Predictions of a model fitted to DFT for known or invented materials

## amorphous Al0.6Si0.4O1.7/monolayer MoSe2 interface
ML-r2SCAN with hybrid band edges results
remark: a learned potential made the glass; this method failed a lab check
conduction-band offset ΔEc (Al0.6Si0.4O1.7 minus MoSe2): 1.97 eV

## amorphous Ge0.7Ti0.3O2 on monolayer MoS2
ML-r2SCAN with hybrid band edges results
remark: a learned potential made the glass; this method failed a lab check
conduction-band offset ΔEc (Ge0.7Ti0.3O2 minus MoS2): 1.12 eV

## amorphous Zr0.8Al0.2O1.38N0.35/4H-SiC interface
ML-r2SCAN with hybrid band edges results
remark: a learned potential made the glass; this method failed a lab check
conduction-band offset ΔEc (Zr0.8Al0.2O1.38N0.35 minus 4H-SiC): 0.00 eV

## amorphous Hf0.2Si0.8O2/monolayer WSe2 interface
ML-r2SCAN with hybrid band edges results
remark: a learned potential made the glass; this method failed a lab check
conduction-band offset ΔEc (Si0.8Hf0.2O2 minus WSe2): 2.14 eV

## amorphous In2Ti2O7/Si interface
ML-r2SCAN with hybrid band edges results
remark: a learned potential made the glass; this method failed a lab check
conduction-band offset ΔEc (In2Ti2O7 minus Si): -0.03 eV

## amorphous BN0.78O0.33/monolayer MoS2 interface
ML-r2SCAN with hybrid band edges results
remark: a learned potential made the glass; this method failed a lab check
conduction-band offset ΔEc (B1O0.33N0.78 minus MoS2): 2.73 eV

## amorphous Ga0.9Y0.1O1.5/GaN interface
ML-r2SCAN with hybrid band edges results
remark: a learned potential made the glass; this method failed a lab check
conduction-band offset ΔEc (Ga0.9Y0.1O1.5 minus GaN): 0.49 eV

## amorphous Al0.9La0.1O1.5/Ge interface
ML-r2SCAN with hybrid band edges, after melting in r2SCAN results
remark: this method failed a lab check
conduction-band offset ΔEc (Al0.9La0.1O1.5 minus Ge): 2.94 eV